Machine-learning estimates, not calculations

Calculations on Pa-3 CuS2(100) on P213 ZrOS(100) with estimated r2SCAN+rVV10 (remark: this method failed a lab check: work of separation) yield an interfacial work of separation of 1.11 J/m².